Estimates from a network trained on simulations for known or invented materials (not first-principles results).

SrGeO<sub>3</sub>/NaNbO<sub>3</sub> (substrate: SrSnO<sub>3</sub>(001)) was studied in an ML model of a dielectric-dependent hybrid with spin–orbit coupling (remark: this method failed a lab check), where its electron barrier from the first layer into the second equals 0.92 eV.
the In(101)–MgSiN<sub>2</sub>(010) (β-NaFeO2 type) interface was studied in ML-r2SCAN+rVV10 with HSE06 band edges, where its electron barrier equals 2.76 eV.
cubic LiH(100) grown on tetragonal BaTiO<sub>3</sub>(100), coincidence cell 2 was studied in ML-r2SCAN+rVV10 with HSE06 band edges, where its valence offset (film less substrate) equals 1.80 eV.
rhombohedral GeTe(11-20) grown on trigonal Ac<sub>2</sub>O<sub>3</sub>(0001) was studied in ML-r2SCAN+rVV10 with HSE06 band edges, where its valence offset (film less substrate) equals 2.39 eV.
Within ML-r2SCAN+rVV10 with HSE06 band edges, a tetragonal TaO<sub>2</sub>(100)/rhombohedral Fe<sub>2</sub>O<sub>3</sub>(0001) Schottky contact (remark: this method failed a lab check) is found to have an electron barrier of 0.91 eV.
tetragonal Ba<sub>2</sub>Au<sub>3</sub>Ga<sub>4</sub>Al (space group P-4m2) was studied in ML-r2SCAN meta-GGA, where its predicted band gap equals 0.00 eV.
Within ML-r2SCAN meta-GGA, rhombohedral La<sub>2</sub>Th<sub>3</sub>CN<sub>4</sub> (space group R-3m) is found to have a formation energy of -1.44 eV per atom.
the orthorhombic RaZnP<sub>2</sub> (101) surface (space group Pnma) was studied in ML-r2SCAN+rVV10, where its surface energy equals 0.68 J/m².
cubic Al(111)/monoclinic As<sub>2</sub>Se<sub>3</sub>(010), coincidence cell 2 was studied in ML-r2SCAN+rVV10 (remark: this method failed a lab check), where its work of separation equals 0.59 J/m².
amorphous Mn43Hf35Al22 oxide was studied in ML-r2SCAN with HSE06's shift (remark: a learned potential made the glass; this method failed a lab check), where its predicted Tauc gap equals 3.90 eV.
orthorhombic GdZn<sub>6</sub>In<sub>10</sub>Sb<sub>2</sub> (space group Pbam) was studied in ML-r2SCAN meta-GGA, where its predicted band gap equals 0.00 eV.
R-3m NaTmS2(10-14) on P-3m1 SrZn2P2(0001) was studied in ML-r2SCAN+rVV10 (remark: this method failed a lab check), where its work of separation equals 0.86 J/m².
Within ML-r2SCAN+rVV10, amorphous Nb<sub>2</sub>O<sub>5</sub>-TiO<sub>2</sub>-TeO<sub>2</sub>-SiO<sub>2</sub> (molar ratio 40.8:35.2:14.1:9.9) (remark: a learned potential made the glass) is found to have a Young's modulus of 75 GPa.
amorphous Si<sub>45</sub>Te<sub>35</sub>Ge<sub>20</sub> was studied in ML-r2SCAN+rVV10 (remark: a learned potential made the glass), where its formation energy equals 0.11 eV/atom.
hexagonal ErRhPb (space group P-62m) was studied in ML-r2SCAN meta-GGA (remark: 4f levels left out), where its predicted band gap equals 0.00 eV.
triclinic CuWS<sub>3</sub>F<sub>20</sub> (space group P1) (at 300 kelvin) was studied in ML-r2SCAN+rVV10, where its isotopically pure lattice thermal conductivity equals 0.61 W/(m K).
Within ML-r2SCAN+rVV10, the Ni(001)–VC(110) (rock salt type) interface (remark: this method failed a lab check) is found to have a work of separation of 4.99 J/m².
Within ML-r2SCAN+rVV10, orthorhombic Ca<sub>2</sub>Al<sub>2</sub>O<sub>5</sub>(110)/rhombohedral RbNdS<sub>2</sub>(10-14), coincidence cell 2 (remark: this method failed a lab check) is found to have a work of separation of 1.04 J/m².
Within ML-HSE06 hybrid DFT, Sn<sub>Se</sub> in monoclinic Sn<sub>2</sub>Se<sub>3</sub> (space group P2<sub>1</sub>/m) (remark: further charges may be stable) is found to have a transition level above valence band (0/-1) of 0.35 eV.
Within ML-r2SCAN+U and HSE06, Ag2Pu2O7 (space group C2/m) is found to have a static dielectric constant of 13.6.
Within ML-r2SCAN+D4, orthorhombic LiOsF<sub>6</sub> (space group Pbcm) is found to have a formation energy of -2.34 eV per atom.
Within ML-HSE06 hybrid DFT, triclinic KNa<sub>2</sub>Sr<sub>3</sub>As<sub>3</sub>Se<sub>3</sub>S<sub>6</sub> (space group P-1) is found to have a predicted band gap of 2.35 eV.
tetragonal Sr<sub>2</sub>EuAsCl<sub>3</sub> (space group P4/mmm) was studied in ML-r2SCAN+rVV10, where its predicted band gap equals 0.25 eV.
Within ML-r2SCAN with HSE06's shift, amorphous S<sub>44</sub>As<sub>32</sub>Ge<sub>24</sub> (remark: a learned potential made the glass; this method failed a lab check) is found to have a predicted Tauc gap of 1.49 eV.